Crystal, Symmetry, System, Method, Remark, Result
KNaGa2Cl8, No. 4, absolute temperature 300 K, ML-r²SCAN+rVV10, -, κL (isotopically pure) 0.36 W/(m K)
Pd (100)/ML α-In2Se3 (octahedral In down), -, -, ML-r²SCAN+rVV10 with HSE06 band edges, this method failed a lab check, Schottky barrier Φn -0.15 eV
two-layer InNaTe3, -, -, ML-r²SCAN+rVV10, this method failed a lab check, ideal work of separation 0.289 J/m²
C16H12Cu2HgI4N2S, No. 15, -, ML-r²SCAN+rVV10, -, average electron effective mass 3.3 m0
KRbPtH2, P-1, -, ML-r²SCAN+rVV10, -, average electron effective mass 0.64 m0
Mg2Rh3P, No. 166, (11-20) surface, ML-DFT-r2SCAN, -, WF 4.15 eV
MgTa2S4, No. 58, interstitial P atom, "an ML model of the study of a defect (r²SCAN+rVV10, against HSE06's band edges)", further charges may be stable, defect formation energy at mid-gap under the most favorable growth conditions 3.75 eV
HfCoPt2, No. 123, -, ML-DFT-r2SCAN, -, bulk elastic modulus 221 GPa